According to ML-r²SCAN with HSE06's shift, glassy zirconium aluminum oxide (Zr0.74Al0.26O1.87) (remark: a learned potential made the glass; this method failed a lab check) has a predicted Tauc gap of 5.22 eV.
According to ML-DD-RSH-CAM, the Li_Zn defect in GeP4SiZn2 (#82) (remark: further charges may be stable) has a transition level above valence band (0/-1) of 0.02 eV.
At the ML-r²SCAN+rVV10 with HSE06 band edges level, iridium(111)/single-layer tin diselenide (remark: this method failed a lab check) shows an electron barrier of 0.11 eV.
According to ML-r²SCAN+rVV10, a (021)-oriented surface of AuCZr (#63) has a work function of 4.11 eV.
At the ML-DFT-r2SCAN level, an isolated Cu solute atom in Sc (scandium) (#194) shows a heat of solution from its element of 0.23 eV.
According to ML-DFT-r2SCAN, a (151)-oriented surface of AuGaPd4 (#65) has a work function of 4.93 eV.
According to an ML model of a learned potential, glassy Sb-Se-Ga-Te (27 at.% Se, 15 at.% Ga and 15 at.% Te, balance Sb) has a density of 5.56 g/cm³.
According to ML-r²SCAN with HSE06's shift, glassy In-Ge-Si (33 at.% Ge and 26 at.% Si, balance In) (remark: a learned potential made the glass; this method failed a lab check) has a predicted Tauc gap of 0.51 eV.
At the ML-r²SCAN+rVV10 level, BL ThGeTe (remark: this method failed a lab check) shows a work of separation of 0.365 J/m².
According to ML-r²SCAN with HSE06 band edges, the In_Cd defect in CdS (cadmium sulphide) (#216) (remark: further charges may be stable) has a transition level above valence band (+1/0) of 2.08 eV.
According to an ML model of a learned potential, amorphous Ge15As15Te70 has a density of 5.34 g/cm³.
According to ML-DFT-r2SCAN, Cu7In3Y2 (#10) has a shear modulus of 47.0 GPa.
According to ML-DFT-HSE06, the (100) surface of AgNdO(SO4) (C2/c) (from the bulk band edges) (remark: 4f levels left out) has an ionization energy of 6.84 eV.
At the ML-DFT-r2SCAN level, Bi2Mn3S2 (#199) shows a predicted band gap of 0.00 eV.
At the ML-DFT-r2SCAN level, CdPb on amorphous ZrO2 (remark: a learned potential made the glass; this method failed a lab check) shows an effective work function of 4.00 eV.
At the ML-DFT-r2SCAN level, glassy Si16.4Mg12.8Sr11.9Y3.1O42.9N12.8 (remark: a learned potential made the glass) shows a predicted gap with tail states of 2.97 eV.
At the ML-r²SCAN with HSE06 band edges level, TaPd3 on β-Ga2O3(001) (remark: this method failed a lab check) shows an electron barrier of 0.40 eV.
According to ML-r²SCAN+rVV10, TlF3 (thallium(III) fluoride) (#67) has a predicted band gap of 2.07 eV.
At the ML-r²SCAN+rVV10 level, amorphous Hf34Ti33Mo17La16 oxide (remark: a learned potential made the glass) shows a formation energy of -3.35 eV/atom.
According to ML-r²SCAN+rVV10, Rb2Te2Zn (#72) has a mean electron mass of 0.63 m_e.
At the ML-r²SCAN+rVV10 with HSE06 band edges level, Na(110) on PbWO4(101) (scheelite structure) shows an electron barrier of 0.70 eV.
At the ML-r²SCAN+rVV10 level, C14H18N2O3S (#2) shows a hole mass of 10.8 m_e.
According to ML-DFT-r2SCAN, Ba4SeS6 (Cc) has an electronic permittivity by r2SCAN of 5.24.
At the ML-r²SCAN+rVV10 level, Bi3Mg2SbS8 (Cm) shows a predicted band gap of 1.30 eV.
According to ML-DFT-HSE06, C21H14N2O (#4) has a predicted band gap of 3.11 eV.
According to ML-DFT-r2SCAN, Ti with Bi in solid solution (900 K) has a free energy of segregation to grain boundaries of -0.37 eV.
At the ML-DFT-r2SCAN level, HfMg3Pd4 (#139) shows a shear modulus of 34.0 GPa.
At the ML-DFT-r2SCAN level, the neutral Va_N defect in NbON (niobium oxynitride) (#14) (nitrogen-rich environment) shows a defect formation energy of 2.30 eV.
At the ML-r²SCAN with HSE06 band edges level, the Va_Cu defect in Cu2PRbSe4 (#121) (at the chemical potential limit most favorable to the defect) (remark: further charges may be stable) shows a formation energy with Fermi level in mid gap of -0.45 eV.
According to ML-DFT-r2SCAN, the (0001) surface of La2Rh3Sn (R-3m) has a surface energy of 1.22 J/m2.
According to ML-r²SCAN+U, Ca3Fe3NbO14Si2 (#150) has a mean linear thermal expansion at 300 K of 7.1 ppm/K.
According to ML-HSE06+SOC, InGaAs (In content 62.5%)/AlGaAs (Al content 56.25%) grown on AlP0.625Sb0.375(001) (remark: this method failed a lab check) has a hole barrier from the first layer into the second of 0.42 eV.